{"compound": "Rb2AgSc3F12", "space_group": "R-3m", "method": "ML-DFT (r2SCAN)", "Debye temperature of the mean phonon frequency [K]": 462}
{"compound": "GaCrScO6", "space_group": "P-1", "method": "ML-r2SCAN+U", "Debye temperature of the mean phonon frequency [K]": 769}
{"compound": "Li2Ca2GaAlN4", "space_group": "P21", "method": "ML-r2SCAN+rVV10", "Debye temperature of the mean phonon frequency [K]": 753}
{"compound": "Sc2BiSbS2O12", "space_group": "P21", "method": "ML-r2SCAN+U", "Debye temperature of the mean phonon frequency [K]": 828}
{"compound": "RaFeTeO6", "space_group": "C222", "method": "ML-r2SCAN+U", "Debye temperature of the mean phonon frequency [K]": 674}
{"compound": "CaGa4S7", "space_group": "Pmn21", "method": "ML-DFT (r2SCAN)", "Debye temperature of the mean phonon frequency [K]": 422}
{"compound": "Sc4TiAs5", "space_group": "I4/mmm", "method": "ML-DFT (r2SCAN)", "Debye temperature of the mean phonon frequency [K]": 355}
{"compound": "Bi2InGaS6", "space_group": "R3", "method": "ML-r2SCAN+U", "Debye temperature of the mean phonon frequency [K]": 330}
{"compound": "MgTi2MnSbAsO11", "space_group": "P-1", "method": "ML-r2SCAN+U", "Debye temperature of the mean phonon frequency [K]": 772}
{"compound": "Ni3PdOs4", "space_group": "P21/m", "method": "ML-DFT (r2SCAN)", "Debye temperature of the mean phonon frequency [K]": 331}
{"compound": "MoO2(TeO3)", "space_group": "Pnnm", "method": "ML-DFT (r2SCAN)", "Debye temperature of the mean phonon frequency [K]": 730}
{"compound": "Ga5Sb3Se2Te", "space_group": "P21", "method": "ML-DFT (r2SCAN)", "Debye temperature of the mean phonon frequency [K]": 276}
{"compound": "B7H5Hf", "space_group": "Pc", "method": "ML-r2SCAN+rVV10", "Debye temperature of the mean phonon frequency [K]": 1825}
{"compound": "ZnCoPtO4", "space_group": "Imma", "method": "ML-r2SCAN+U", "Debye temperature of the mean phonon frequency [K]": 688}
{"compound": "MgFeThO4", "space_group": "Imma", "method": "ML-r2SCAN+U", "Debye temperature of the mean phonon frequency [K]": 599}
{"compound": "TaFe4Pd", "space_group": "P-3c1", "method": "ML-DFT (r2SCAN)", "Debye temperature of the mean phonon frequency [K]": 365}
{"compound": "K2Rb4Nb12O33", "space_group": "C2/m", "method": "ML-DFT (r2SCAN)", "Debye temperature of the mean phonon frequency [K]": 669}
{"compound": "MgAl2C2", "space_group": "Pnnm", "method": "ML-DFT (r2SCAN)", "Debye temperature of the mean phonon frequency [K]": 855}
{"compound": "Lu3AsSeS", "space_group": "Imm2", "method": "ML-DFT (r2SCAN)", "Debye temperature of the mean phonon frequency [K]": 279}
{"compound": "Fe3Rh", "space_group": "Pm-3n", "method": "ML-DFT (r2SCAN)", "Debye temperature of the mean phonon frequency [K]": 379}
{"compound": "RbRa2IO6", "space_group": "Pm", "method": "ML-DFT (r2SCAN)", "Debye temperature of the mean phonon frequency [K]": 545}
{"compound": "Mg4O(VO4)2", "space_group": "Pnma", "method": "ML-DFT (r2SCAN)", "Debye temperature of the mean phonon frequency [K]": 791}
{"compound": "HPTeO5", "space_group": "P21/c", "method": "ML-r2SCAN+rVV10", "Debye temperature of the mean phonon frequency [K]": 1145}
{"compound": "Cs2Se", "space_group": "Fm-3m", "method": "ML-r2SCAN+rVV10", "Debye temperature of the mean phonon frequency [K]": 128}
{"compound": "BaRu2H6", "space_group": "Fd-3m", "method": "ML-DFT (r2SCAN)", "Debye temperature of the mean phonon frequency [K]": 1476}
{"compound": "ScInN2", "space_group": "Pmc21", "method": "ML-DFT (r2SCAN)", "Debye temperature of the mean phonon frequency [K]": 686}
{"compound": "AlIn2Ni3", "space_group": "P6/mmm", "method": "ML-DFT (r2SCAN)", "Debye temperature of the mean phonon frequency [K]": 342}
{"compound": "BaB4O7", "space_group": "Pmn21", "method": "ML-DFT (r2SCAN)", "Debye temperature of the mean phonon frequency [K]": 1220}
{"compound": "Sc8SnN3O8", "space_group": "Pm", "method": "ML-DFT (r2SCAN)", "Debye temperature of the mean phonon frequency [K]": 693}
{"compound": "MnHfSe3", "space_group": "P21/m", "method": "ML-r2SCAN+rVV10", "Debye temperature of the mean phonon frequency [K]": 264}
{"compound": "Li6Ge3TeO12", "space_group": "F-43m", "method": "ML-DFT (r2SCAN)", "Debye temperature of the mean phonon frequency [K]": 806}
{"compound": "Ba2MgBiN", "space_group": "Cmc21", "method": "ML-r2SCAN+rVV10", "Debye temperature of the mean phonon frequency [K]": 299}